Estimated by a model fitted to DFT

With ML-estimated r²SCAN+rVV10, we obtain for Fm-3m GeTe(110) on P4mm BaTiO3(210) a work of separation of 0.8 J/m².

Calculations on the body-centered cubic V(100)/wurtzite-stannite Cu$_{2}$HgSiS$_{4}$(010) interface with ML-estimated r²SCAN+rVV10 (remark: this method failed a lab check: work of separation) yield a work of separation of 3.4 J/m².

With ML-estimated r²SCAN+rVV10, we obtain for Ir(001) deposited on Ru-terminated RuSi(111) (remark: this method has passed no lab check, and failed one on pairs that react) a work of separation of 4.4 J/m².

With ML-estimated r²SCAN+rVV10, we obtain for the tetragonal YB$_{4}$(100)/orthorhombic YGe(001) interface a work of separation of 2 J/m².

With ML-estimated r²SCAN+rVV10, we obtain for the tetragonal TaRu(111)/orthorhombic CaCl$_{2}$(010) interface (remark: this method failed a lab check: work of separation) a work of separation of 1 J/m².

Calculations on W(110) deposited on Ni$_{2}$B(112) with ML-estimated r²SCAN+rVV10 (remark: this method has passed no lab check, and failed one on pairs that react) yield a work of separation of 5.1 J/m².

Calculations on the body-centered cubic V(110)/hexagonal MnTe(0001) interface with ML-estimated r²SCAN+rVV10 (remark: this method failed a lab check: work of separation) yield a work of separation of 2 J/m².

With ML-estimated r²SCAN+rVV10, we obtain for the face-centered cubic Pb(100)/monoclinic Pt$_{6}$Si$_{5}$(001) interface a work of separation of 1.9 J/m².

With ML-estimated r²SCAN+rVV10, we obtain for the β-BiF$_{3}$(100)/tetragonal CuGaS$_{2}$(110) interface a work of separation of 0.7 J/m².

With ML-estimated r²SCAN+rVV10, we obtain for P6/mmm YCo5(0001) on Fm-3m CeO2(111) (remark: this method failed a lab check: work of separation) a work of separation of 2.2 J/m².

Calculations on Pm-3m PrMg(100) on P4/mmm NbIr(101) with ML-estimated r²SCAN+rVV10 yield a work of separation of 3 J/m².

Calculations on R-3m PdCoO2(0001) on Pbam Ru5Si3(100) with ML-estimated r²SCAN+rVV10 yield a work of separation of 4.9 J/m².

With ML-estimated r²SCAN+rVV10, we obtain for I-43d Cu15Si4(100) on I4/mmm K2UO4(001) (remark: this method failed a lab check: work of separation) a work of separation of 0.9 J/m².

With ML-estimated r²SCAN+rVV10, we obtain for the tetragonal Ti$_{5}$Si$_{4}$(001)/orthorhombic KAs(001) interface (remark: this method failed a lab check: work of separation) a work of separation of 1.1 J/m².

With ML-estimated r²SCAN+rVV10, we obtain for Cu(001) deposited on BaO-terminated BaTiO$_{3}$(001) (remark: this method failed a lab check: a work of adhesion's change between two substrates) a work of separation of 0.7 J/m².

Calculations on the tetragonal Nb$_{4}$O$_{5}$(101)/tetragonal KAgO(110) interface with ML-estimated r²SCAN+rVV10 (remark: this method failed a lab check: work of separation) yield a work of separation of 1.5 J/m².

Calculations on Cmcm HfSi2(001) on Cmcm HfGe2(010) with ML-estimated r²SCAN+rVV10 yield a work of separation of 2.6 J/m².

With ML-estimated r²SCAN+rVV10, we obtain for the tetragonal BaNb$_{7}$O$_{9}$(001)/tetragonal K$_{2}$MgH$_{4}$(001) interface (remark: this method failed a lab check: work of separation) a work of separation of 1.5 J/m².

Calculations on Rh(111) on CaO(001) (rock salt structure) with ML-estimated r²SCAN+rVV10 (remark: this method failed a lab check: a work of adhesion's change between two substrates) yield a work of separation of 1.2 J/m².

With ML-estimated r²SCAN+rVV10, we obtain for the tetragonal Nb$_{3}$Si$_{2}$(110)/face-centered cubic Pt(111) interface a work of separation of 5.6 J/m².

With ML-estimated r²SCAN+rVV10, we obtain for the WC-type ZrTe(10-11)/B2 SmRh(110) interface a work of separation of 2.4 J/m².

Calculations on Zn(0001) on HfGeO4(001) (scheelite structure) with ML-estimated r²SCAN+rVV10 (remark: this method failed a lab check: a work of adhesion's change between two substrates) yield a work of separation of 0.4 J/m².

With ML-estimated r²SCAN+rVV10, we obtain for the antifluorite Rh$_{2}$P(110)/cubic ZnSe(110) interface (remark: this method failed a lab check: work of separation) a work of separation of 1.5 J/m².

With ML-estimated r²SCAN+rVV10, we obtain for the Cu3Au-type NbIr$_{3}$(100)/face-centered cubic Pt(100) interface a work of separation of 7.1 J/m².

With ML-estimated r²SCAN+rVV10, we obtain for P6/mmm NbB2(0001) on F-43m ZnTe(111)B (remark: this method failed a lab check: work of separation) a work of separation of 2.4 J/m².

With ML-estimated r²SCAN+rVV10, we obtain for the cubic Rb$_{2}$Se(110)/zircon-type HfSiO$_{4}$(101) interface a work of separation of 1.1 J/m².

Calculations on the body-centered cubic Nb(110)/tetragonal CuInS$_{2}$(101) interface with ML-estimated r²SCAN+rVV10 (remark: this method failed a lab check: work of separation) yield a work of separation of 2.9 J/m².

With ML-estimated r²SCAN+rVV10, we obtain for the body-centered cubic Ta(110)/hexagonal WC(11-20) interface a work of separation of 5.3 J/m².

With ML-estimated r²SCAN+rVV10, we obtain for the face-centered cubic Pt(111)/orthorhombic Ni$_{2}$Si(101) interface a work of separation of 4.3 J/m².

Calculations on the NaCl-type TbN(100)/monoclinic HfS$_{3}$(001) interface with ML-estimated r²SCAN+rVV10 yield a work of separation of 0.9 J/m².

Calculations on the hexagonal VB$_{2}$(10-12)/tetragonal Ga$_{2}$Te$_{5}$(121) interface with ML-estimated r²SCAN+rVV10 (remark: this method failed a lab check: work of separation) yield a work of separation of 2.2 J/m².

With ML-estimated r²SCAN+rVV10, we obtain for the cubic Pd$_{3}$Sn(110)/cubic TbHg(100) interface a work of separation of 3.7 J/m².